Learned estimates of DFT results for real and hypothetical materials (not simulated directly):

- SiO2 (110) (I-42d)/Cu2ZnSnS4 (100) (I-4) heterojunction: ML-r2SCAN+rVV10 with HSE06 band edges VBM of the film relative to the substrate -3.85 eV
- Mo2SrSi2 (P4/mbm): ML-PBEsol incompressibility 139 GPa
- Ba2CdB6O12(11-20) surface (R-3, rhombohedral): ML-r2SCAN ionization potential (IP) 5.92 eV
- amorphous Ga9Si6Se27S58: ML-r2SCAN+D3 (remark: a learned potential made the glass) estimated bandgap without tail states 1.71 eV
- bilayer CuTe2Br: ML-r2SCAN+rVV10 (remark: this method failed a lab check) work of adhesion (W_ad) 0.314 J m⁻²
- Co8ClO8F7 (P2_1/c, monoclinic): ML-r2SCAN+U effective mass of holes 7.1 m_0
- Ag (silver), dilute Li dopant: ML-r2SCAN solution energy referenced to the solute's elemental chemical potential -0.28 eV
- manganese zinc tungsten oxide (Mn2Zn3W6O16) (Pc, monoclinic): ML-HSE06 estimated bandgap energy 1.75 eV